Formula, Theory, Remark, Predicted optical band gap (Tauc) [eV]
"a-Ge–Te–Se (55 at.% Ge, 39 at.% Te and 6 at.% Se)", ML-r²SCAN with HSE06's shift, a learned potential made the glass; this method failed a lab check, 0.35
amorphous Sr85La15 oxide, ML-r²SCAN with HSE06's shift, a learned potential made the glass; this method failed a lab check, 3.85
amorphous hafnium titanium oxide (Hf0.96Ti0.04O2), ML-r²SCAN with HSE06's shift, a learned potential made the glass; this method failed a lab check, 4.76
amorphous Ca53Si29B18 oxynitride with 32% N, ML-r²SCAN with HSE06's shift, a learned potential made the glass; this method failed a lab check, 4.70
"amorphous zinc silicon hafnium lanthanum oxide (Si/(Zn+Si+Hf+La) = 0.11, Hf/(Zn+Si+Hf+La) = 0.05, La/(Zn+Si+Hf+La) = 0.04)", ML-r²SCAN with HSE06's shift, a learned potential made the glass; this method failed a lab check, 2.97
"a-Si-Ca-B-Mg-O-N (cation ratio Si:Ca:B:Mg = 49:21:15:15, N/(N+O) = 0.28)", ML-r²SCAN with HSE06's shift, a learned potential made the glass; this method failed a lab check, 5.40
"a-Zr-Hf-Sr-Si-O-N (cation ratio Zr:Hf:Sr:Si = 32:31:24:13, N/(N+O) = 0.31)", ML-r²SCAN with HSE06's shift, a learned potential made the glass; this method failed a lab check, 3.67
amorphous Si74Mg26 oxynitride with 31% N, ML-r²SCAN with HSE06's shift, a learned potential made the glass; this method failed a lab check, 5.42
"a-Si-Al-O-N (cation ratio Si:Al = 86:14, N/(N+O) = 0.39)", ML-r²SCAN with HSE06's shift, a learned potential made the glass; this method failed a lab check, 5.42
a-Te-O-N (N/(N+O) = 0.61), ML-r²SCAN with HSE06's shift, a learned potential made the glass; this method failed a lab check, 2.27
amorphous Zr52Mn27Nb21 oxide, ML-r²SCAN with HSE06's shift, a learned potential made the glass; this method failed a lab check, 4.01
"a-Si-Bi-O-N (cation ratio Si:Bi = 74:26, N/(N+O) = 0.61)", ML-r²SCAN with HSE06's shift, a learned potential made the glass; this method failed a lab check, 3.44
"a-Ge–Sb–Te (18 at.% Ge, 23 at.% Sb and 59 at.% Te)", ML-r²SCAN with HSE06's shift, a learned potential made the glass; this method failed a lab check, 0.57
"a-In–Ge–As–Se (11 at.% In, 19 at.% Ge, 40 at.% As and 30 at.% Se)", ML-r²SCAN with HSE06's shift, a learned potential made the glass; this method failed a lab check, 0.83
"a-As–Te–Se (6 at.% As, 63 at.% Te and 31 at.% Se)", ML-r²SCAN with HSE06's shift, a learned potential made the glass; this method failed a lab check, 0.63
a-HfTiLuOx (Hf:Ti:Lu = 53:29:18), ML-r²SCAN with HSE06's shift, a learned potential made the glass; this method failed a lab check, 4.35
"a-Cs–Si–Te–Se (11 at.% Cs, 3 at.% Si, 66 at.% Te and 20 at.% Se)", ML-r²SCAN with HSE06's shift, a learned potential made the glass; this method failed a lab check, 0.76
amorphous Hf51La37Cu12 oxide, ML-r²SCAN with HSE06's shift, a learned potential made the glass; this method failed a lab check, 4.56
"a-Ge–As–S (42 at.% Ge, 27 at.% As and 31 at.% S)", ML-r²SCAN with HSE06's shift, a learned potential made the glass; this method failed a lab check, 0.72
amorphous Si47Ti31Ge22 oxide, ML-r²SCAN with HSE06's shift, a learned potential made the glass; this method failed a lab check, 4.77
a-BAlSiOx (B:Al:Si = 36:34:30), ML-r²SCAN with HSE06's shift, a learned potential made the glass; this method failed a lab check, 6.94
"a-Sn-Zr-O-N (cation ratio Sn:Zr = 80:20, N/(N+O) = 0.35)", ML-r²SCAN with HSE06's shift, a learned potential made the glass; this method failed a lab check, 2.27
amorphous La42Si40Lu18 oxide, ML-r²SCAN with HSE06's shift, a learned potential made the glass; this method failed a lab check, 6.05
a-SiTiAlOx (Si:Ti:Al = 71:18:11), ML-r²SCAN with HSE06's shift, a learned potential made the glass; this method failed a lab check, 4.74